Machine-learning estimates, not calculations

ML-HSE06 run on α-quartz GeO2 [P3121], Ti_Ge-V_O pair finished: charge-conserving binding energy for Ti_Ge(0) + v_O(+2) → Ti_Ge–v_O(+2) = 0.54 eV
ML-HSE06 run on zinc-blende SiGe, N_i defect immediately neighbouring a single Se atom replacing Si, an ordered alloy finished: binding energy (positive if they attract) (Se_Si(+1) + N_i(0) → Se_Si–N_i(+1)) = 1.15 eV
ML-estimated HSE06 run on ZB InP, Ag substituting for In and a single P atom replacing In side by side (remark: shallow levels aren't counted) finished: thermodynamic +1/0 level above the valence band = 0.15 eV
surrogate HSE06 run on wurtzite AlN, extra Cr atom between lattice sites immediately neighbouring one Cr atom in an interstitial position finished: charge-conserving binding energy for Cr_i(0) + Cr_i(0) → Cr_i–Cr_i(0) = 1.34 eV
estimated HSE06 run on β-Ga2O3, F on O's site next to Sr on Ga's site finished: binding energy (Fermi level at the conduction band's bottom) = 0.94 eV
ML-predicted HSE06 run on α-SnO [P4/nmm], S occupying one O site paired with substitutional Cd on the Sn site at nearest-neighbour distance finished: energy released by the reaction Cd_Sn(0) + S_O(0) → Cd_Sn–S_O(0) = 0.13 eV
surrogate HSE06 run on zircon, ZrSiO4, nearest-neighbour pair of Fe at an interstitial site and C on the O sublattice (remark: shallow levels aren't counted) finished: 0/-1 level below the conduction band minimum = 2.31 eV
surrogate HSE06 run on bulk 2H-MoS2, Nb-on-Mo substitution with the Ga_S substitutional defect as its nearest neighbour (remark: shallow levels aren't counted) finished: energy of the -1/-2 transition above the valence band top = 1.43 eV
estimated HSE06 run on ferroelectric orthorhombic HfO2, single Nb atom replacing Hf adjacent to an empty Hf lattice site (remark: shallow levels aren't counted) finished: transition level above valence band (-1/-3) = 1.77 eV
ML-predicted r2SCAN run on Ge [Fd-3m], interstitial Ga diffusion, diamond-cubic, charge -1 finished: migration enthalpy = 0.79 eV
estimated r2SCAN run on SiC, diffusing Ca interstitials [+2], 4H finished: migration energy = 2.26 eV
ML-HSE06 run on ZnTe, diffusing Au interstitials [+1], zinc-blende finished: migration enthalpy = 0.38 eV
surrogate HSE06 run on alpha-GaN, carbon replacing a nitrogen atom next to fluorine on the nitrogen site finished: fixed-charge binding energy (q = -1) = 0.42 eV
ML-predicted HSE06 run on alpha-Al2O3 [R-3c], P on Al's site next to W on Al's site (remark: shallow levels aren't counted) finished: thermodynamic charge transition level (-4/-5) from the valence band = 7.73 eV
ML-predicted HSE06 run on diamond cubic Si, interstitial Li atom with the H_i defect as its nearest neighbour finished: equilibrium binding energy at the valence band's top = -0.31 eV
ML-HSE06 run on bulk hexagonal BN, complex of As on the N site and a B atom occupying a N site finished: binding energy (positive if they attract) (As_N(0) + B_N(-1) → As_N–B_N(-1)) = 0.71 eV
ML-predicted HSE06 run on C-type Y2O3, complex of substitutional Cd on the Y site and a single Sc atom replacing Y at nearest-neighbour separation (remark: shallow levels aren't counted) finished: +2/+1 ionization level above the VBM = 0.44 eV
ML-HSE06 run on zinc-blende GaP, Al on Ga's site next to O on P's site finished: binding energy with pair and constituents neutral = 0.41 eV
surrogate HSE06 run on monoclinic ZrO2, Fe on Zr's site next to O on Zr's site (remark: shallow levels aren't counted) finished: transition level above valence band (-5/-6) = 4.62 eV
ML-r2SCAN run on Y3Al5O12, interstitial Nb atoms [+2], garnet finished: activation energy for migration = 1.26 eV
ML-HSE06 run on bulk 2H-WS2, Ta on W's site next to interstitial Cr finished: E_B (neutral) = 1.91 eV
estimated HSE06 run on low quartz (SiO2), N_O-Sr_Si complex finished: pair binding energy at total charge -3 = -1.85 eV
ML-predicted HSE06 run on rock-salt MgO, nearest-neighbor pair of Li at a Mg site and C substituting for O finished: binding energy (positive if they attract) (C_O(-1) + Li_Mg(-1) → C_O–Li_Mg(-2)) = -0.53 eV
ML-HSE06 run on ZnSe [F-43m], +6 state of the W interstitial, zinc-blende finished: hopping barrier for long-range diffusion = 2.13 eV